Approximate values from a learned model for known or invented materials (not calculations)

We ran ML-r2SCANh on Ag<sub>24</sub>V<sub>7</sub>PS<sub>32</sub> in Cm and found that its formation energy is -0.49 eV per atom.
When YRhGaNa<sub>3</sub> in C2/m is calculated with ML-r2SCAN+rVV10, the formation energy is -0.23 eV per atom.
When PtMnO in P4<sub>2</sub>/mmc is calculated with ML-r2SCAN+rVV10, the formation energy is -1.16 eV per atom.
When LaPd<sub>6</sub>Ge in P4/mmm is calculated with ML-r2SCAN, the formation energy is -0.59 eV per atom.
We ran ML-r2SCAN on Ba<sub>3</sub>MgFe<sub>2</sub>PdO<sub>9</sub> in Pnma and found that its formation energy is -2.22 eV per atom.
We ran ML-r2SCAN+U on K<sub>8</sub>Sr<sub>3</sub>MnSe<sub>8</sub>S<sub>18</sub>O<sub>6</sub> in R-3m and found that its formation energy is -1.18 eV per atom.
We ran ML-r2SCAN on BiGeMn2O6 in R3m and found that its formation energy is -1.75 eV per atom.
When Li<sub>5</sub>Ta<sub>25</sub>Os<sub>12</sub>Pd<sub>8</sub> in C2/m is calculated with ML-r2SCAN, the formation energy is -0.33 eV per atom.
When CaScAuSn in F-43m is calculated with ML-r2SCAN, the formation energy is -0.70 eV per atom.
When Rb3Ba(PO4)Te in Pmc21 is calculated with ML-HSE06, the formation energy is -2.19 eV per atom.
When K<sub>17</sub>Na<sub>7</sub>Fe<sub>7</sub>PtO<sub>23</sub> in P-1 is calculated with ML-r2SCAN, the formation energy is -1.58 eV per atom.
When Yb<sub>2</sub>Pd<sub>3</sub>Ca<sub>5</sub> in Cmc2<sub>1</sub> is calculated with ML-r2SCAN, the formation energy is -0.52 eV per atom.
When Ti<sub>8</sub>Ir<sub>7</sub>Al<sub>15</sub> in Imm2 is calculated with ML-r2SCAN, the formation energy is -0.83 eV per atom.
When Ti<sub>3</sub>Cr<sub>2</sub>Zn in P-3m1 is calculated with ML-r2SCAN, the formation energy is -0.03 eV per atom.
We ran ML-r2SCAN on SrZnOTe in P2<sub>1</sub>2<sub>1</sub>2<sub>1</sub> and found that its formation energy is -1.83 eV per atom.
We ran ML-r2SCAN on Zn<sub>5</sub>Sc<sub>2</sub> in P4/mbm and found that its formation energy is -0.32 eV per atom.